# Machine-learning estimates for materials that may not exist (not first-principles results)

According to ML-DD-r2SCANH with spin-orbit coupling, Ra2LuTaO6 (Fm-3m, #225) has an offset of the lowest direct gap above the band gap computed with DD-r²SCANH of 0.000 eV.
According to ML-DD-r2SCANH with spin-orbit coupling, MgSnS2 (R-3m, #166) has an offset of the lowest direct gap above the band gap computed with DD-r²SCANH of 0.588 eV.
According to ML-DD-r2SCANH with spin-orbit coupling, Tl3InV2O8 (P-3m1, #164) has an offset of the lowest direct gap above the band gap computed with DD-r²SCANH of 0.123 eV.
According to ML-DD-r2SCANH with spin-orbit coupling, MgIn2SnN4 (Pmn2_1, #31) has an offset of the lowest direct gap above the band gap computed with DD-r²SCANH of 0.000 eV.
At the ML-DD-r2SCANH with spin-orbit coupling level, Rb2Ca2Ge2O7 (P-3m1) shows an offset of the lowest direct gap above the band gap computed with DD-r²SCANH of 0.026 eV.
At the ML-DD-r2SCANH with spin-orbit coupling level, Fr2RbYF6 (Fm-3m) shows an offset of the lowest direct gap above the band gap computed with DD-r²SCANH of 0.003 eV.
At the ML-DD-r2SCANH level, RbPF6 (R-3) shows an offset of the lowest direct gap above the band gap computed with DD-r²SCANH of 0.012 eV.
At the ML-DD-r2SCANH with spin-orbit coupling level, sodium tetrachloromercurate (Na2HgCl4) (Fd-3m, #227) shows an offset of the lowest direct gap above the band gap computed with DD-r²SCANH of 0.000 eV.
At the ML-DD-r2SCANH with spin-orbit coupling level, Al5InCu2TeS9 (P-3m1, #164) shows an offset of the lowest direct gap above the band gap computed with DD-r²SCANH of 0.011 eV.
At the ML-DD-r2SCANH with spin-orbit coupling level, (NH4)2KInF6 (Fm-3m, #225) shows an offset of the lowest direct gap above the band gap computed with DD-r²SCANH of 0.018 eV.
At the ML-DD-r2SCANH with spin-orbit coupling level, MnCd2SnSe2O2 (R-3) shows an offset of the lowest direct gap above the band gap computed with DD-r²SCANH of 0.066 eV.
According to ML-DD-r2SCANH, Li2MgSi2O6 (Fdd2) has an offset of the lowest direct gap above the band gap computed with DD-r²SCANH of 0.039 eV.
At the ML-DD-r2SCANH with spin-orbit coupling level, Zn9In2N8 (P2_13, #198) shows an offset of the lowest direct gap above the band gap computed with DD-r²SCANH of 0.001 eV.
At the ML-DD-r2SCANH with spin-orbit coupling level, sodium bismuth tungstate (NaBiW2O8) (C2/m, #12) shows an offset of the lowest direct gap above the band gap computed with DD-r²SCANH of 0.115 eV.
According to ML-DD-r2SCANH with spin-orbit coupling, Ag2CdGeTe4 (P4_2/mmc, #131) has an offset of the lowest direct gap above the band gap computed with DD-r²SCANH of 0.003 eV.
At the ML-DD-r2SCANH with spin-orbit coupling level, calcium selenate (CaSeO4) (Cmmm, #65) shows an offset of the lowest direct gap above the band gap computed with DD-r²SCANH of 0.015 eV.